ML-DFT-r2SCAN predicts that a-SiO2/(B,Te)Ox/a-HfO2 (B:Te = 75:25 in the interlayer) (remark: a learned potential made the glass; this method failed a lab check; the HfO2 is largely crystalline) has a ΔVT of -0.567 V. ML-r2SCAN+rVV10 predicts that monoclinic Cu2InAl3Te5Se4 (Cm, #8) has a directionally averaged lattice thermal conductivity κl at 300 K for a monoisotopic composition (Peierls–Boltzmann equation, r2SCAN) of 2.58 W m⁻¹ K⁻¹. ML-r2SCAN+rVV10 predicts that a Ho (10-10) [P6_3/mmc]/BaTiO3 (100) [P4mm] junction (remark: this method failed a lab check) has a work of separation per unit area of 3.08 J/m2. ML-HSE06+SOC predicts that the InxGa1−xAs (x = 0.9375)–AlAs1−xSbx (x = 0.625) heterointerface (substrate: GaSb(001)) (remark: this method failed a lab check) has a ΔEc (AlAs0.375Sb0.625 relative to In0.9375Ga0.0625As) of 1.15 eV. ML-r2SCAN+rVV10 gives amorphous In55Zn28Al10Sn7 oxide (remark: a learned potential made the glass) a ρ of 6.26 g cm⁻³. ML-DFT-r2SCAN gives Mo3Ir on ZrO2 (remark: a learned potential made the glass; this method failed a lab check) an effective metal work function of 4.13 eV. ML-DFT-r2SCAN gives the (010) surface of orthorhombic WRh2Os3Yb6O18 (Pmm2, #25) a work function of 4.36 eV. ML-GW (G0W0 from HSE06) predicts that Li4SnS4 (Ccce) has a predicted band-gap energy of 4.60 eV. ML-DFT-r2SCAN predicts that monoclinic Mg3LiNaTe2Se2 (Pm, #6) has a K0 of 32.2 GPa. ML-r2SCAN+rVV10 gives monolayer InSe on Pt(100) a work of adhesion W_adh for rigid separation of 1.39 J/m2. ML-DFT-r2SCAN gives Au-doped Al at 850 K a grain-boundary segregation free energy ΔG_seg of -0.43 eV. ML-DFT-HSE06 predicts that Tl6SnI8 (R-3) has a predicted band-gap energy of 2.88 eV.